* YAu6Mn [C2/m]: ML-r2SCAN absorption cross section per particle volume (C_abs/V) for a small sphere immersed in water, 400 to 700 nm 20.6 μm²/μm³
* ordered Hf₀.₇₅Zr₀.₂₅Ag [P4/mmm, no. 123]: ML-r2SCAN absorption cross section per particle volume (C_abs/V) for a small sphere immersed in water, 400 to 700 nm 17.5 μm²/μm³
* LaMgAl₃ [I4̄m2, no. 119]: ML-r2SCAN absorption cross section per particle volume (C_abs/V) for a small sphere immersed in water, 400 to 700 nm 11.6 μm²/μm³
* Sr₂ScRh₄Ge₃ [P4̄m2, no. 115]: ML-r2SCAN absorption cross section per particle volume (C_abs/V) for a small sphere immersed in water, 400 to 700 nm 16.8 μm²/μm³
* La₆NaMg₅ [C2/m, no. 12]: ML-r2SCAN+rVV10 absorption cross section per particle volume (C_abs/V) for a small sphere immersed in water, 400 to 700 nm 21.5 μm²/μm³
* Ir₇GaIn₄ [P3̄m1, no. 164]: ML-r2SCAN absorption cross section per particle volume (C_abs/V) for a small sphere immersed in water, 400 to 700 nm 17.0 μm²/μm³
* BaSr₄Al₁₀Fe₂Ru [Pmmm, no. 47]: ML-r2SCAN absorption cross section per particle volume (C_abs/V) for a small sphere immersed in water, 400 to 700 nm 16.4 μm²/μm³
* Ta₅In₅Te₁₀Mo₆Pt₂ [P1, no. 1]: ML-r2SCAN absorption cross section per particle volume (C_abs/V) for a small sphere immersed in water, 400 to 700 nm 8.63 μm²/μm³
* SrCaZnGe [F4̄3m, no. 216]: ML-r2SCAN absorption cross section per particle volume (C_abs/V) for a small sphere immersed in water, 400 to 700 nm 21.9 μm²/μm³
* CuCoSe4 [P2/m]: ML-r2SCAN absorption cross section per particle volume (C_abs/V) for a small sphere immersed in water, 400 to 700 nm 16.2 μm²/μm³
* Pd5TlP [P4/mmm]: ML-r2SCAN absorption cross section per particle volume (C_abs/V) for a small sphere immersed in water, 400 to 700 nm 16.4 μm²/μm³
* Mg3Ni2Au [Fd-3m]: ML-r2SCAN absorption cross section per particle volume (C_abs/V) for a small sphere immersed in water, 400 to 700 nm 16.8 μm²/μm³
* PdSn₄Te₄ [R3m, no. 160]: ML-r2SCAN+rVV10 absorption cross section per particle volume (C_abs/V) for a small sphere immersed in water, 400 to 700 nm 10.0 μm²/μm³
* Mg₂Ni [I4/mmm, no. 139]: ML-r2SCAN absorption cross section per particle volume (C_abs/V) for a small sphere immersed in water, 400 to 700 nm 13.8 μm²/μm³
* GaAl₅ [Cmmm, no. 65]: ML-r2SCAN absorption cross section per particle volume (C_abs/V) for a small sphere immersed in water, 400 to 700 nm 2.48 μm²/μm³
* NbZn₅FeAg₃Pd₉ [Pmmm, no. 47]: ML-r2SCAN absorption cross section per particle volume (C_abs/V) for a small sphere immersed in water, 400 to 700 nm 14.9 μm²/μm³
* BaYAl₄ [P6/mmm, no. 191]: ML-r2SCAN absorption cross section per particle volume (C_abs/V) for a small sphere immersed in water, 400 to 700 nm 14.8 μm²/μm³
* Nb₂Mn₃Ru [R3̄m, no. 166]: ML-r2SCAN+rVV10 absorption cross section per particle volume (C_abs/V) for a small sphere immersed in water, 400 to 700 nm 10.0 μm²/μm³
* TiTa₂Er₉ [P4/mmm, no. 123]: ML-r2SCAN absorption cross section per particle volume (C_abs/V) for a small sphere immersed in water, 400 to 700 nm 17.3 μm²/μm³
* Rh₄ZnAl₃ [R3̄m, no. 166]: ML-r2SCAN absorption cross section per particle volume (C_abs/V) for a small sphere immersed in water, 400 to 700 nm 17.3 μm²/μm³
* BaMg₂SbPd₃Rh [C2/m, no. 12]: ML-r2SCAN absorption cross section per particle volume (C_abs/V) for a small sphere immersed in water, 400 to 700 nm 23.3 μm²/μm³
* Rh₃Ag₂Sn₈ [Cmmm, no. 65]: ML-r2SCAN absorption cross section per particle volume (C_abs/V) for a small sphere immersed in water, 400 to 700 nm 13.2 μm²/μm³
* Ta₂V₃Ru [R3̄m, no. 166]: ML-r2SCAN absorption cross section per particle volume (C_abs/V) for a small sphere immersed in water, 400 to 700 nm 8.98 μm²/μm³
* VZr2PtN [P4/mmm]: ML-r2SCAN absorption cross section per particle volume (C_abs/V) for a small sphere immersed in water, 400 to 700 nm 13.6 μm²/μm³
* Y₅Zr₄SbRh₅ [Cmmm, no. 65]: ML-r2SCAN absorption cross section per particle volume (C_abs/V) for a small sphere immersed in water, 400 to 700 nm 15.0 μm²/μm³
* Ca2Ni2Au [P1]: ML-r2SCAN absorption cross section per particle volume (C_abs/V) for a small sphere immersed in water, 400 to 700 nm 20.1 μm²/μm³
* RhIrCo₂ [P4/mmm, no. 123]: ML-r2SCAN absorption cross section per particle volume (C_abs/V) for a small sphere immersed in water, 400 to 700 nm 9.01 μm²/μm³
* Y₂AgSi [Amm2, no. 38]: ML-r2SCAN absorption cross section per particle volume (C_abs/V) for a small sphere immersed in water, 400 to 700 nm 21.6 μm²/μm³
* AlNiZn₂ [P4/mmm, no. 123]: ML-r2SCAN absorption cross section per particle volume (C_abs/V) for a small sphere immersed in water, 400 to 700 nm 13.2 μm²/μm³
* CuGa3Al2 [C2/m]: ML-r2SCAN absorption cross section per particle volume (C_abs/V) for a small sphere immersed in water, 400 to 700 nm 5.21 μm²/μm³
* Ni₄Sn₃Ga [R32, no. 155]: ML-r2SCAN absorption cross section per particle volume (C_abs/V) for a small sphere immersed in water, 400 to 700 nm 15.7 μm²/μm³
* MgZr₂Ta [Pmmm, no. 47]: ML-r2SCAN absorption cross section per particle volume (C_abs/V) for a small sphere immersed in water, 400 to 700 nm 14.8 μm²/μm³